Values estimated by a neural network for real and hypothetical materials:

Ca6Ti2Cd4Si6MoO28 in C2 was studied in ML-DFT (r2SCAN), where its incompressibility equals 124 GPa.